## intermetallic Y<sub>3</sub>PtGa<sub>2</sub> (P4/mmm, no. 123)
ML-r2SCAN meta-GGA results
shear elastic modulus: 35 GPa

## AcCuAs2 (P21/m)
ML-r²SCAN+rVV10 results
shear elastic modulus: 46 GPa

## La<sub>3</sub>Ge<sub>2</sub>Rh (P4/mmm, no. 123)
ML-r2SCAN meta-GGA results
shear elastic modulus: 24 GPa

## strontium iron phosphide SrFe<sub>3</sub>P<sub>17</sub> (C222<sub>1</sub>, no. 20)
ML-r2SCAN meta-GGA results
shear elastic modulus: 89 GPa

## intermetallic Hf<sub>3</sub>In (Pm-3n, no. 223)
ML-r2SCAN meta-GGA results
shear elastic modulus: 61 GPa

## intermetallic LaIr<sub>4</sub>Zn<sub>8</sub> (I4/mmm, no. 139)
ML-r2SCAN meta-GGA results
shear elastic modulus: 55 GPa

## SrSn<sub>3</sub>B<sub>12</sub>C<sub>5</sub> (Ama2, no. 40)
ML-r²SCAN+rVV10 results
shear elastic modulus: 88 GPa

## uranium scandium nitride USc<sub>4</sub>N<sub>5</sub> (R-3m, no. 166)
ML-r2SCAN meta-GGA results
shear elastic modulus: 144 GPa

## Li<sub>2</sub>RaSiS<sub>4</sub> (I-42m, no. 121)
ML-r2SCAN meta-GGA results
shear elastic modulus: 23 GPa

## M′-SmTaO<sub>4</sub>
ML-r2SCAN meta-GGA results
shear elastic modulus: 74 GPa

## La2Ge (P63/mmc)
ML-r2SCAN meta-GGA results
shear elastic modulus: 21 GPa

## intermetallic ZrCoZn<sub>4</sub> (Pm-3m, no. 221)
ML-r2SCAN meta-GGA results
shear elastic modulus: 56 GPa

## C7H7BrO3 (P-1)
ML-r²SCAN+rVV10 results
shear elastic modulus: 6 GPa

## NaAg<sub>16</sub>Cu<sub>7</sub>P<sub>8</sub>S<sub>32</sub> (I-4, no. 82)
ML-r2SCAN meta-GGA results
shear elastic modulus: 17 GPa

## La<sub>2</sub>NCl (R-3m, no. 166)
ML-r2SCAN meta-GGA results
shear elastic modulus: 40 GPa

## Ga<sub>32</sub>CoRe<sub>16</sub>Pd<sub>8</sub>Au<sub>7</sub> (Cmcm, no. 63)
ML-r2SCAN meta-GGA results
shear elastic modulus: 64 GPa

## AlNiRhP2 (P4/nmm)
ML-r2SCAN meta-GGA results
shear elastic modulus: 57 GPa

## Rh2Ti3Se7S (Cm)
ML-r2SCAN meta-GGA results
shear elastic modulus: 36 GPa

## intermetallic CaMgAu<sub>2</sub>Al<sub>2</sub> (P-3m1, no. 164)
ML-r2SCAN meta-GGA results
shear elastic modulus: 37 GPa

## lanthanum iridium copper silicide La<sub>3</sub>Ir<sub>2</sub>Cu<sub>2</sub>Si<sub>4</sub> (Immm, no. 71)
ML-r2SCAN meta-GGA results
shear elastic modulus: 66 GPa

## ScTi<sub>2</sub>FeIr<sub>5</sub>Rh (P2/m, no. 10)
ML-r2SCAN meta-GGA results
shear elastic modulus: 114 GPa

## intermetallic LaY<sub>4</sub>Mg<sub>3</sub>Pd<sub>6</sub> (Amm2, no. 38)
ML-r2SCAN meta-GGA results
shear elastic modulus: 25 GPa

## intermetallic Nb<sub>3</sub>InBi (I4mm, no. 107)
ML-r²SCAN+rVV10 results
shear elastic modulus: 34 GPa

## Cu6BiIr3N2 (R3m)
ML-r2SCAN meta-GGA results
shear elastic modulus: 49 GPa